Machine-learning estimates, not calculations

- trigonal SiO<sub>2</sub>(10-11)/BaNiF<sub>6</sub>(10-10) junction: surrogate r2SCAN+rVV10 work of separation per unit area 1.18 J m⁻²
- InS(100)/BiOBr(001) junction: surrogate r2SCAN+rVV10 work of separation per unit area 0.19 J m⁻²